Calculated results with some random noise added

{"compound": "corundum (aluminium oxide)", "system": "substitutional yttrium on the aluminum site neighboring substitutional zinc on the aluminum site", "method": "approximate HSE06", "transition level above valence band (+1/0) [eV]": 0.8}
{"compound": "monoclinic HfO2", "space_group": "P21/c", "system": "Al on Hf's site next to Ba on Hf's site", "method": "approximate HSE06", "binding energy (positive if they attract) (Al_Hf(-1) + Ba_Hf(-2) → Al_Hf–Ba_Hf(-3)) [eV]": 0.02}
{"compound": "β-gallia", "system": "substitutional nitrogen on the oxygen site neighboring substitutional zinc on the gallium site", "method": "approximate HSE06", "remark": "N_O–Zn_Ga(+6) is lower with its parts further apart; N_O–Zn_Ga(+6) may not be converged", "binding energy (positive if they attract) (N_O(+4) + Zn_Ga(+1) + h⁺ → N_O–Zn_Ga(+6)) [eV]": 0.78}
{"compound": "wurtzite GaN", "space_group": "P63mc", "system": "Fe on Ga's site next to P on N's site", "method": "approximate HSE06", "transition level above valence band (+1/0) [eV]": 0.85}
{"compound": "ordered Hf0.5Zr0.5O2", "space_group": "Pc", "system": "substitutional nitrogen on the oxygen site neighboring a vacant oxygen site, alloy in an ordered configuration", "method": "approximate HSE06", "remark": "a level of N_O–v_O may be missing", "binding energy (positive if they attract) (N_O(-1) + v_O(-2) → N_O–v_O(-3)) [eV]": -0.23}
{"compound": "4H-SiC", "space_group": "P63mc", "system": "Mg on Si's site next to Mg on Si's site", "method": "approximate HSE06", "remark": "Mg_Si–Mg_Si can rearrange into a lower defect", "binding energy (positive if they attract) (Mg_Si(-1) + Mg_Si(0) → Mg_Si–Mg_Si(-1)) [eV]": 0.13}
{"compound": "diamond cubic elemental silicon", "space_group": "Fd-3m", "system": "carbon at an interstitial site neighboring fluorine at an interstitial site", "method": "approximate HSE06", "binding energy (positive if they attract) (C_i(0) + F_i(-1) → C_i–F_i(-1)) [eV]": 2.12}
{"compound": "α-quartz silicon(IV) oxide", "space_group": "P3_221", "system": "substitutional carbon on the silicon site neighboring sodium at an interstitial site", "method": "approximate HSE06", "remark": "the host may rearrange around C_Si–Na_i(-1); the host may rearrange around C_Si–Na_i(-2); some electrons of C_Si–Na_i(-2) may be the host's own; C_Si–Na_i can rearrange into a lower defect", "transition level above valence band (-1/-2) [eV]": 7.34}